BaHf₂Ni₃ (P4/mmm) was studied in ML-r²SCAN, where its ε2^inter(0.5 eV) equals 53.
CaGaSn₂ (R3̄m) was studied in ML-r²SCAN, where its ε2^inter(0.5 eV) equals 61.
Within ML-r²SCAN, Ru4Al13 (C2/m) is found to have an ε2^inter(0.5 eV) of 29.0.
HfZrNiAs (P2₁/m) was studied in ML-r²SCAN, where its ε2^inter(0.5 eV) equals 52.
Zr2CuP (P21/m) was studied in ML-r²SCAN, where its ε2^inter(0.5 eV) equals 38.1.
Within ML-r²SCAN, HfGaAuZn (I-4m2) is found to have an ε2^inter(0.5 eV) of 35.5.
LaPt3Pd2 (P6/mmm) was studied in ML-r²SCAN, where its ε2^inter(0.5 eV) equals 41.0.
Within ML-r²SCAN, Y₄AlCAs (P3m1) is found to have an ε2^inter(0.5 eV) of 22.2.
Within ML-r²SCAN, CrPd₃Au₂ (P4/nbm) is found to have an ε2^inter(0.5 eV) of 91.
Within ML-r²SCAN, Sr3Pd4In4 (Immm) is found to have an ε2^inter(0.5 eV) of 70.
RhPdGaCa (P4mm) was studied in ML-r²SCAN, where its ε2^inter(0.5 eV) equals 50.
TiPdTl (P-62m) was studied in ML-r²SCAN, where its ε2^inter(0.5 eV) equals 33.9.
ScMg₂Ga (P4/mmm) was studied in ML-r²SCAN, where its ε2^inter(0.5 eV) equals 43.1.
Sc5NiAu4 (P4/mmm) was studied in ML-r²SCAN, where its ε2^inter(0.5 eV) equals 57.
YNiIn5 (P4/mmm) was studied in ML-r²SCAN, where its ε2^inter(0.5 eV) equals 52.
Ba₂Ir₂In₂B (C2/m) was studied in ML-r²SCAN, where its ε2^inter(0.5 eV) equals 33.0.